a-Se0.6S0.23Sb0.11Ga0.06 by an ML model of a learned potential -> mass per unit volume 4.1 g cm⁻³
a-Se0.73Sb0.15Al0.12 by an ML model of a learned potential -> mass per unit volume 4.5 g cm⁻³
amorphous Si49La30Ta16Ti5 oxide by an ML model of a learned potential -> mass per unit volume 4.5 g cm⁻³
amorphous Sb95Ti5 oxynitride with 8% N by an ML model of a learned potential -> mass per unit volume 4.9 g cm⁻³
a-P0.54As0.35Sb0.11 by an ML model of a learned potential -> mass per unit volume 4.0 g cm⁻³
amorphous Si78Y11Ta11 oxide by an ML model of a learned potential -> mass per unit volume 3.0 g cm⁻³
a-Se0.66Si0.14S0.13Ga0.07 by an ML model of a learned potential -> mass per unit volume 3.5 g cm⁻³
a-Ti0.57Si0.38Y0.05O1.98 by an ML model of a learned potential -> mass per unit volume 3.4 g cm⁻³
amorphous Ge20Si17Sb8S29Te26 by an ML model of a learned potential -> mass per unit volume 3.7 g cm⁻³
amorphous La50Ta42Sb8 oxide by an ML model of a learned potential -> mass per unit volume 6.1 g cm⁻³
amorphous As58Al21Ta21 oxynitride with 9% N by an ML model of a learned potential -> mass per unit volume 4.4 g cm⁻³
a-Ge0.3Se0.28S0.22Sb0.14Si0.06 by an ML model of a learned potential -> mass per unit volume 4.1 g cm⁻³
a-Se0.75Ga0.2Si0.05 by an ML model of a learned potential -> mass per unit volume 4.2 g cm⁻³
amorphous silicon lanthanum oxynitride (Si0.88La0.12O1.716N0.149) by an ML model of a learned potential -> mass per unit volume 2.8 g cm⁻³
a-Se0.38Ge0.27Te0.22Sb0.13 by an ML model of a learned potential -> mass per unit volume 4.9 g cm⁻³
a-Te0.55Se0.32As0.08Ga0.05 by an ML model of a learned potential -> mass per unit volume 5.2 g cm⁻³
amorphous silicon magnesium tantalum oxynitride (Si0.42Mg0.31Ta0.27O1.26N0.376) by an ML model of a learned potential -> mass per unit volume 4.5 g cm⁻³
amorphous Si60Ta24Ti16 oxynitride with 36% N by an ML model of a learned potential -> mass per unit volume 4.2 g cm⁻³
amorphous silicon magnesium oxynitride (Si0.88Mg0.12O1.586N0.196) by an ML model of a learned potential -> mass per unit volume 2.4 g cm⁻³
a-Ti0.52Si0.48Ox by an ML model of a learned potential -> mass per unit volume 3.0 g cm⁻³
amorphous Te23Si11S66 by an ML model of a learned potential -> mass per unit volume 3.0 g cm⁻³
amorphous Si81Al12Ta7 oxide by an ML model of a learned potential -> mass per unit volume 2.6 g cm⁻³
amorphous strontium silicon titanium oxynitride (Sr0.65Si0.3Ti0.05O1.157N0.129) by an ML model of a learned potential -> mass per unit volume 4.0 g cm⁻³
a-S0.56As0.44 by an ML model of a learned potential -> mass per unit volume 3.1 g cm⁻³